Estimates for ideal, clean interfaces

surrogate r²SCAN+rVV10 run on hexagonal close-packed Lu(101̄1) on an orthorhombic Nb₂B₃(010) substrate finished: work of separation = 4.09 J/m²